Estimated by a model fitted to DFT

{"formula": "α-quartz SiO2", "sg": "P3221", "case": "Hf_Si-Lu_Si complex", "xc": "ML-HSE06", "binding energy at E_F = mid-gap [eV]": -0.15}
{"formula": "4H-SiC", "case": "Bi_Si substitution paired with an extra, interstitial C atom", "xc": "ML-estimated HSE06", "pair binding energy (Bi_Si(+1) + C_i(+2) → Bi_Si–C_i(+3)) [eV]": -1.19}
{"formula": "wurtzite ZnO", "sg": "P63mc", "case": "zinc interstitial beside yttrium in place of one zinc atom", "xc": "ML-estimated HSE06", "binding energy when E_F lies at mid-gap [eV]": -0.9}
{"formula": "cubic BN", "case": "first-neighbour pair formed by one Ca atom in place of a host B atom and one Si atom in place of a host N atom", "xc": "ML-HSE06", "E_B (neutral) [eV]": 2.46}